Machine-learning estimates, not calculations

According to estimated HSE06, the As_Ga-Nb_Ga complex in zinc-blende GaAs has an energy lowering upon pairing, As_Ga(+1) + Nb_Ga(+1) → As_Ga–Nb_Ga(+2) of 0.11 eV.
According to ML-estimated HSE06, the Si_O-Cu_i complex in monoclinic HfO2 (remark: shallow levels aren't counted) has a ε(+3/+1) referenced to the valence band edge of 2.62 eV.
At the ML-estimated HSE06 level, vacancy-mediated nitrogen diffusion in SiC [F-43m] (3C, on C's site, paired with a vacancy of C, charge +3) shows a long-range migration barrier of 4.71 eV.
At the estimated HSE06 level, a nearest-neighbor pair of Na in place of one In atom and substitutional Ca on the In sublattice in InGaZnO4 [P2/m] (an ordered alloy) shows a stabilization energy of the pair in Ca_In(0) + Na_In(0) → Ca_In–Na_In(0) of 0.76 eV.
At the ML-HSE06 level, an extra, interstitial N atom beside a S atom occupying a C site in diamond (remark: shallow levels aren't counted) shows a +1/0 thermodynamic level (from VBM) of 3.53 eV.
At the surrogate HSE06 level, a nearest-neighbor pair of a Ni interstitial and In in place of one Zr atom in monoclinic ZrO2 shows an energy released by the reaction In_Zr(-1) + Ni_i(+1) → In_Zr–Ni_i(0) of 0.53 eV.
At the ML-predicted HSE06 level, a nearest-neighbor pair of a F_N substitution and F replacing a N atom in h-BN shows a pair binding energy at total charge -2 of 1.7 eV.
According to ML-predicted HSE06, substitutional Nb on the In sublattice next to an extra, interstitial Na atom in bixbyite In2O3 has a pair binding energy (Nb_In(+2) + Na_i(+1) → Nb_In–Na_i(+3)) of -0.62 eV.